Compound; Space group; Case; Theory; Result
W5Si3/ZnTe(110); -; -; ML-DFT (r2SCAN); interfacial energy σ 1.75 J m⁻²
cubic Cu7Pd; Fm-3m; Cu vacancy migration, path: the easiest; ML-r2SCAN on a learned potential's paths; diffusion barrier 0.73 eV